Within ML-r2SCAN with HSE06 band edges, a WN/6H-SiC (0001̄) Schottky junction (remark: this method failed a lab check) is found to have a ΦBn of 1.10 eV. Within ML-r2SCAN with HSE06 band edges, a SrVO₃/AlN (0001) Schottky junction (remark: this method failed a lab check) is found to have a ΦBn of 2.90 eV. TiZn2 on AlGaN2(10-10) was studied in ML-r2SCAN with HSE06 band edges (remark: this method failed a lab check), where its ΦBn equals 1.40 eV. a Zr₃Cu₄Si₂/β-Ga₂O₃ (001) Schottky junction was studied in ML-r2SCAN with HSE06 band edges (remark: this method failed a lab check), where its ΦBn equals 0.00 eV. Within ML-r2SCAN with HSE06 band edges, an YRh/Si (110) Schottky junction, with Mg segregated at the interface (remark: this method failed a lab check) is found to have a ΦBn of 0.44 eV. a Ti₅Ge₃/CdZnTe₂ (001) Schottky junction was studied in ML-r2SCAN with HSE06 band edges (remark: this method failed a lab check), where its ΦBn equals 0.77 eV. LaRu2 on AlN(10-10) was studied in ML-r2SCAN with HSE06 band edges (remark: this method failed a lab check), where its ΦBn equals 2.94 eV. VB on InP(001) was studied in ML-r2SCAN with HSE06 band edges (remark: this method failed a lab check), where its ΦBn equals 0.36 eV. Within ML-r2SCAN with HSE06 band edges, ErAu2 on 4H-SiC(0001) (remark: this method failed a lab check; 4f levels left out) is found to have a ΦBn of 1.49 eV. Within ML-r2SCAN with HSE06 band edges, a LaH₂/AlGaN₂ (0001̄) Schottky junction (remark: this method failed a lab check) is found to have a ΦBn of 1.98 eV. a ScCu/CdZnTe₂ (110) Schottky junction was studied in ML-r2SCAN with HSE06 band edges (remark: this method failed a lab check), where its ΦBn equals 0.26 eV. Within ML-r2SCAN with HSE06 band edges, a V₃Sb/InGaP₂ (001) Schottky junction (remark: this method failed a lab check) is found to have a ΦBn of 0.83 eV. a PtGe/6H-SiC (0001̄) Schottky junction was studied in ML-r2SCAN with HSE06 band edges (remark: this method failed a lab check), where its ΦBn equals 0.98 eV. Within ML-r2SCAN with HSE06 band edges, BeAu on Ge(111) (remark: this method failed a lab check) is found to have a ΦBn of 0.71 eV. Within ML-r2SCAN with HSE06 band edges, a PdZn/β-Ga₂O₃ (100) Schottky junction (remark: this method failed a lab check) is found to have a ΦBn of 0.46 eV. Within ML-r2SCAN with HSE06 band edges, a NbRh₃/Si (110) Schottky junction (remark: this method failed a lab check) is found to have a ΦBn of 0.63 eV. Within ML-r2SCAN with HSE06 band edges, an Y₅Si₃/H-terminated diamond (110) Schottky junction (remark: this method failed a lab check) is found to have a ΦBn of 4.05 eV. Within ML-r2SCAN with HSE06 band edges, Ti3Au on β-Ga2O3(001) (remark: this method failed a lab check) is found to have a ΦBn of -0.12 eV. Within ML-r2SCAN with HSE06 band edges, a Pd₃P/Si (001) Schottky junction, with Y segregated at the interface (remark: this method failed a lab check) is found to have a ΦBn of 0.46 eV. Within ML-r2SCAN with HSE06 band edges, RhSi on GaN(10-10) (remark: this method failed a lab check) is found to have a ΦBn of 0.86 eV. a CaGe₂/GaP (110) Schottky junction was studied in ML-r2SCAN with HSE06 band edges (remark: this method failed a lab check), where its ΦBn equals 1.21 eV. a Cu₂As/GaAs (110) Schottky junction was studied in ML-r2SCAN with HSE06 band edges (remark: this method failed a lab check), where its ΦBn equals 0.75 eV. Within ML-r2SCAN with HSE06 band edges, Nb4N5 on O-terminated diamond(110) (remark: this method failed a lab check) is found to have a ΦBn of 3.44 eV. Within ML-r2SCAN with HSE06 band edges, Hf2Si on GaP(001) (remark: this method failed a lab check) is found to have a ΦBn of 1.02 eV.